Estimates for ideal, clean interfaces

MoSe2(0001) on a MgTe(10-10) substrate was studied in estimated r²SCAN+rVV10, where its work of separation (WoS) equals 0.25 J/m2. Within estimated r²SCAN+rVV10, WB2(10-12) on a ScAl3(111) substrate is found to have a work of separation (WoS) of 3.24 J/m2. Re(0001) on YF3(001) (β-YF3 structure) was studied in estimated r²SCAN+rVV10 (remark: this method failed a lab check: a work of adhesion's change between two substrates), where its interfacial cleavage energy equals 0.67 J/m2. Within estimated r²SCAN+rVV10, Sc2C(01-11) on a CuGaSe2(101) substrate (remark: this method failed a lab check: work of separation) is found to have a work of separation (WoS) of 1.95 J/m2. C2/m Nb6C5(11-1) on P63/mmc Ti3AlC2(0001) was studied in estimated r²SCAN+rVV10, where its work of separation (WoS) equals 3.95 J/m2. LiZnP(110) on a Li2Te(111) substrate was studied in estimated r²SCAN+rVV10, where its work of separation (WoS) equals 0.57 J/m2. LaSe(100) on a TbAs(100) substrate was studied in estimated r²SCAN+rVV10, where its work of separation (WoS) equals 1.48 J/m2. Within estimated r²SCAN+rVV10, Sn(100) on YTaO4(−111) (remark: this method failed a lab check: a work of adhesion's change between two substrates) is found to have an interfacial cleavage energy of 0.4 J/m2. NbIr(100) on a Na(100) substrate was studied in estimated r²SCAN+rVV10, where its work of separation (WoS) equals 1.84 J/m2. Pd4Se(110) on a hexagonal Si3N4(10-10) substrate was studied in estimated r²SCAN+rVV10 (remark: this method failed a lab check: work of separation), where its work of separation (WoS) equals 2.86 J/m2. TmMg(100) on a ferroelectric orthorhombic ZrO2(100) substrate was studied in estimated r²SCAN+rVV10 (remark: this method failed a lab check: work of separation), where its work of separation (WoS) equals 2.85 J/m2. Ce(111) on WB(110) (α-MoB structure) was studied in estimated r²SCAN+rVV10 (remark: this method has passed no lab check, and failed one on pairs that react), where its interfacial cleavage energy equals 3.44 J/m2. LiBr(100) on a Ba3TiS5(001) substrate was studied in estimated r²SCAN+rVV10, where its work of separation (WoS) equals 0.37 J/m2. Cmcm NiB(111) on P42/mnm MgH2(100) was studied in estimated r²SCAN+rVV10 (remark: this method failed a lab check: work of separation), where its work of separation (WoS) equals 1.57 J/m2. Ir2P(100) on a Ru(0001) substrate was studied in estimated r²SCAN+rVV10, where its work of separation (WoS) equals 5.46 J/m2. Within estimated r²SCAN+rVV10, TmTl(110) on a LuRh2(111) substrate is found to have a work of separation (WoS) of 3.32 J/m2.